A fitted model's guesses for known or invented materials (not first-principles results):

- SrFeSi (space group P4/nmm), (001)-oriented surface: ML-DFT (r2SCAN) half the trace of the surface stress tensor (tensile positive) 0.69 N/m